Crystal, Symmetry, Functional, Interband ε2 (2 eV)
Sr₂AgZn₃Sb₄, P4̄m2, ML-r²SCAN+rVV10, 14